Estimates, from a fitted model

Columns: ML-estimated band gap [electron volts]; ML-estimated melting temperature [K]; ML-estimated thermal conductivity [W/(m K)]
I4/mmm Ba2MgN2 1.19 1227 1.5
Na2Hg3Te4 1.19 833 0.41
Sc2V2ZnPtO11 2.18 1541 2.7
C2/m Ca8Al2RhO14 1.83 1819 2.9
Br5Pd2Rb 1.67 653 0.9
FeCu1.8Ag0.2SnSe4 1.11 956 1.9
B6Sb 2.88 2145 48
CoGaN2 1.26 1716 35
TePb2O4 3.13 1067 1.1
Rb13AsPb3O14 2.02 1012 0.9
S0.99O0.01 2.78 341 1.9
Ce0.94Gd0.06O3H3 3.88 979 2.1
Cu1.92Zn0.98Si0.85Ge0.18Se3S 2.16 1237 1.5
R-3 TiNi0.19Co0.81O3 2.19 1750 3.2
Sr2Si0.95As0.05Te2Se2 1.70 1296 0.67
K2LiInCl6 4.89 808 0.9
Pbcn Mg2Te5 1.07 957 1.0
Cr2NiTe2O10 2.44 1651 10
CsNaCBr3Cl 4.24 532 0.45
Mg0.56Be0.44Te 3.19 1378 6.9
MnGe0.4Mo0.6O3 1.91 1521 3.7
K3Al3PtS8 2.28 1096 1.3
Gd0.95Nd0.05MnO3 1.24 2128 2.6
K3Bi2Ag3N6O21 3.17 627 0.62
Sr2CoN2Cl 1.07 1281 2.4
Rb2As5Rh3Se16 1.19 879 1.0
I-42d Cd0.4Ba0.6Na2SnSe4 2.09 1074 0.55
Cm AgCdGaTe3 1.18 1036 0.9
SnSe4CdAg2 1.05 1084 0.8
SrAg2SnSe4 1.23 1111 0.49
In0.84Cu1.16Se2.01 1.02 1151 3.2
R-3 EuI3 1.67 853 1.0